Machine-learning estimates, not calculations

Task: estimate the estimated r²SCAN+rVV10 result for Pd3Te2(010) [Cmcm] on top of TiGe2(111) [Fddd].
Answer: work of separation W_sep 1.95 J/m2

Task: estimate the estimated r²SCAN+rVV10 result for R-3m Ti5Al2C3(0001) on Pm-3m RbAu(110) (remark: this method failed a lab check: work of separation).
Answer: work of separation W_sep 1.67 J/m2

Q: What does estimated r²SCAN+rVV10 give for Ti2O(10-10) [P-3m1] on top of Sr3P4(010) [Fdd2] (remark: this method failed a lab check: work of separation)?
A: The work of separation W_sep is 2.6 J/m2.

Q: What does estimated r²SCAN+rVV10 give for MoTe2(001) [P2_1/m] on top of SrSn(111) [Cmcm]?
A: The work of separation W_sep is 0.73 J/m2.

Task: estimate the estimated r²SCAN+rVV10 result for YP(100) [Fm-3m] on top of Pt(100) [Fm-3m].
Answer: work of separation W_sep 3.27 J/m2

Task: estimate the estimated r²SCAN+rVV10 result for P42/mnm MnO2(110) on P6222 CrSi2(10-10).
Answer: work of separation W_sep 2.88 J/m2

Q: What does estimated r²SCAN+rVV10 give for Pnma ZrGe(001) on P63/mmc Cd(10-10)?
A: The work of separation W_sep is 1.63 J/m2.

Task: estimate the estimated r²SCAN+rVV10 result for TiSe2(0001) [P-3m1] on top of CsAgO(110) [I4/m] (remark: this method failed a lab check: work of separation).
Answer: work of separation W_sep 0.4 J/m2

Q: What does estimated r²SCAN+rVV10 give for DyH2(111) [Fm-3m] on top of Yb(100) [Fm-3m]?
A: The work of separation W_sep is 1.34 J/m2.

Q: What does estimated r²SCAN+rVV10 give for Sc(0001)/LaGaO3(100) (remark: this method failed a lab check: a work of adhesion's change between two substrates)?
A: The work of separation W_sep is 3.55 J/m2.

Task: estimate the estimated r²SCAN+rVV10 result for Ru(10-10) [P6_3/mmc] on top of Hf3AlN(021) [Cmcm].
Answer: work of separation W_sep 5.31 J/m2

Task: estimate the estimated r²SCAN+rVV10 result for R-3m MgCN2(01-12) on P-3m1 La2O3(0001).
Answer: work of separation W_sep 1.02 J/m2